Approximate values: calculated results with some random noise added.

We consider Si migration by the vacancy mechanism in Ti (P63/mmc, hcp, on Ti's site, paired with a vacancy of Ti), for which the approximate r2SCAN solute-vacancy binding energy (positive if they attract) is about 0.07 eV.
For C in place of Ge or Si at the interface of Si0.5Ge0.5 on Si(110) (1.19×10¹⁴ per cm²) (remark: the alloy is an ordered stand-in), the approximate r2SCAN shift of the band offsets (Si0.5Ge0.5 less Si) is about 0.02 eV.
Result for diffusion of the Sn_Ni-V_Ni complex in Ni (#225, fcc), approximate r2SCAN level, solute-vacancy binding energy (positive if they attract): 0.38 eV.
With exchange and correlation described by approximate r2SCAN, the migration barrier (along [0 0 1]) for S interstitial migration in HfSiO4 (#141, zircon-type, q=-2) (remark: In r2SCAN a form with the displaced host atom further from the guest, or the host further rearranged, lies up to 0.7 eV below the lowest compact form) is 0.8 eV.
